Crystal  Symmetry  Functional  Result
YHfGe2MoN6  C2/c, #15  ML-r2SCAN  ε∞ (r2SCAN) 8.5
ordered Si0.4Sn0.6Te2  C2, #5  ML-HSE06  electronic part of the relative permittivity (εel) 10.1
Er2(C2O4)(HAsO3)2·4H2O  P-1, #2  ML-HSE06  electronic part of the relative permittivity (εel) 2.62
AlCrGa2Cu2S7  Cm  ML-HSE06  electronic part of the relative permittivity (εel) 6.57
Cs2TeO4  Pnma  ML-r²SCANh  electronic part of the relative permittivity (εel) 2.54
BNiF5  C2/c, #15  ML-HSE06  electronic part of the relative permittivity (εel) 1.98
AgTh2V3O12  I4_1/amd, #141  ML-HSE06  electronic part of the relative permittivity (εel) 4.01
NiCrO4·H2O  C2/c  ML-r²SCAN+U and HSE06  electronic part of the relative permittivity (εel) 3.81
C8H10MnN12  P-1, #2  ML-r2SCAN  electronic part of the relative permittivity (εel) 3.07
ZnCr2SnO6  R3, #146  ML-HSE06  electronic part of the relative permittivity (εel) 4.63
M-type HoTaO4  -  ML-PBEsol  electronic part of the relative permittivity (εel) 4.72
C24H36N2O6  P-1, #2  ML-r2SCAN  ε∞ (r2SCAN) 2.66
BeSe2  Pa-3, #205  ML-r²SCAN and r²SCAN+rVV10  electronic part of the relative permittivity (εel) 9.9
SrP2  Pna2_1, #33  ML-HSEsol  electronic part of the relative permittivity (εel) 7.47
KCu3Zr2O6  C2/m  ML-r2SCAN  ε∞ (r2SCAN) 4.78
SrMn(BO3)2  R-3, #148  ML-HSE06  electronic part of the relative permittivity (εel) 3.92